Q: What does ML-r²SCAN with HSE06 band edges give for copper incorporated on the aluminum sublattice in monoclinic AgAlMo₂O₆ (C2/c) (remark: further charges may be stable)?
A: The transition level ε(-1/0) measured from the VBM is 1.06 eV.

Task: estimate the ML-DD-RSH-CAM result for a tellurium-site vacancy in orthorhombic barium ditelluride (Ima2) (remark: further charges may be stable).
Answer: transition level ε(-1/0) measured from the VBM 0.98 eV

Q: What does ML-DD-RSH-CAM give for aluminum incorporated on the silicon sublattice in monoclinic Si₂SeS₃ (Cm) (remark: further charges may be stable)?
A: The transition level ε(-1/0) measured from the VBM is 1.30 eV.

Task: estimate the ML-r²SCAN with HSE06 band edges result for carbon incorporated on the arsenic sublattice in monoclinic Ti₂RhIrAs₂ (Pm) (remark: further charges may be stable).
Answer: transition level ε(-1/0) measured from the VBM 0.28 eV

Task: estimate the ML-r²SCAN+rVV10 with HSE06 band edges result for silicon incorporated on the magnesium sublattice in tetragonal Mg₂CdZnTe₄ (I4̄) (remark: further charges may be stable).
Answer: transition level ε(-1/0) measured from the VBM 2.36 eV

Q: What does ML-DD-RSH-CAM give for zirconium incorporated on the yttrium sublattice in monoclinic LaY₇O₁₂ (C2/c) (remark: further charges may be stable)?
A: The transition level ε(-1/0) measured from the VBM is 6.52 eV.

Q: What does ML-DFT-HSE06 give for a silver-site vacancy in trigonal BaAg₂GeS₄ (P3₁21) (remark: further charges may be stable)?
A: The transition level ε(-1/0) measured from the VBM is 0.12 eV.

Task: estimate the ML-DFT-HSE06 result for indium incorporated on the hafnium sublattice in rhombohedral Sr₇Hf(BO₃)₆ (R3̄) (remark: further charges may be stable).
Answer: transition level ε(-1/0) measured from the VBM 0.76 eV

Task: estimate the ML-DFT-HSE06 result for indium incorporated on the oxygen sublattice in triclinic Ag₁₀Si₄O₁₃ (P1̄) (remark: further charges may be stable).
Answer: transition level ε(-1/0) measured from the VBM 1.60 eV

Task: estimate the ML-r²SCAN with HSE06 band edges result for W on Ta's site in BiTaO4 (Pnna) (remark: further charges may be stable).
Answer: transition level ε(-1/0) measured from the VBM 3.91 eV

Q: What does ML-r²SCAN+rVV10 with HSE06 band edges give for aluminum incorporated on the germanium sublattice in orthorhombic germanium(IV) oxide (Imm2) (remark: further charges may be stable)?
A: The transition level ε(-1/0) measured from the VBM is 2.15 eV.

Task: estimate the ML-DD-RSH-CAM result for nitrogen incorporated on the sulfur sublattice in tetragonal scandium thiophosphate (P4̄2c) (remark: further charges may be stable).
Answer: transition level ε(-1/0) measured from the VBM 1.32 eV